Output of a DFT surrogate for materials that may not exist (not calculations)

With ML-DFT-HSE06, we obtain for CsAlS4 (space group P4/ncc) a predicted band-gap energy of 3.16 eV. With ML-DFT-HSE06, we obtain for tetragonal Li2CaC3 (space group I4/mmm, #139) a predicted band-gap energy of 1.68 eV. Calculations on InSiAgSeS3 (space group P4) with ML-DFT-HSE06 yield a predicted band-gap energy of 2.51 eV. Calculations on Be2GaGeHfN5 (space group C2/m) with ML-DD-RSH-CAM with spin-orbit coupling yield a predicted band-gap energy of 3.44 eV. With ML-DFT-HSE06, we obtain for rhombohedral Ca5HfAs3O15 (space group R3m, #160) a predicted band-gap energy of 1.40 eV. Calculations on RbScBiHS4 (space group I-4m2) with ML-DFT-HSE06 yield a predicted band-gap energy of 2.08 eV. With ML-DFT-HSE06, we obtain for triclinic AsPF10 (space group P-1, #2) a predicted band-gap energy of 8.07 eV. With ML-DFT-HSE06, we obtain for LiZnP (space group Pnma) a predicted band-gap energy of 1.67 eV. With ML-DD-r2SCANH with spin-orbit coupling, we obtain for triclinic Ni3TiO5 (space group P1, #1) a predicted band-gap energy of 3.68 eV. With ML-DFT-HSE06, we obtain for monoclinic Ba4TlAgSb6O20 (space group Pm, #6) a predicted band-gap energy of 1.94 eV. With ML-DFT-HSE06, we obtain for triclinic MnAu3(IO3)6 (space group P-1, #2) a predicted band-gap energy of 1.78 eV. Calculations on hexagonal RbNiH3 (space group P63/mmc, #194) with ML-DFT-HSE06 yield a predicted band-gap energy of 2.48 eV. Calculations on trigonal Fr8S5H15 (space group P3, #143) with ML-DFT-HSE06 yield a predicted band-gap energy of 3.28 eV. With ML-DFT-HSE06, we obtain for tetragonal Cs2Sn2Se5 (space group I-42m, #121) a predicted band-gap energy of 2.36 eV. With ML-DFT-HSE06, we obtain for NaTlS (space group P21/m) a predicted band-gap energy of 1.87 eV. With ML-DFT-HSE06, we obtain for cubic Cs2AgTbCl6 (space group Fm-3m, #225) (remark: 4f levels left out) a predicted band-gap energy of 5.39 eV. Calculations on orthorhombic SrZn3Hf4 (space group Pnma, #62) with ML-DFT-HSE06 yield a predicted band-gap energy of 0.00 eV. Calculations on K4Mo2O7(O2) (space group Cm) with ML-DFT-HSE06 yield a predicted band-gap energy of 4.53 eV. Calculations on hexagonal LiBC (space group P63/mmc, #194) with ML-DFT-HSE06 yield a predicted band-gap energy of 1.44 eV. Calculations on tetragonal ZrTi2N4 (space group I-42m, #121) with ML-DFT-HSE06 yield a predicted band-gap energy of 0.83 eV. Calculations on orthorhombic YSnF6 (space group Imm2, #44) with ML-DFT-HSE06 yield a predicted band-gap energy of 3.85 eV. Calculations on C11H15IN4 (space group P63cm) with ML-DFT-HSE06 yield a predicted band-gap energy of 4.28 eV. Calculations on orthorhombic Na2Pa3TlNi3O9 (space group Immm, #71) with ML-DFT-HSE06 yield a predicted band-gap energy of 0.59 eV. Calculations on triclinic Cs13Hg4Te3H3Se3 (space group P1, #1) with ML-DFT-HSE06 yield a predicted band-gap energy of 2.44 eV.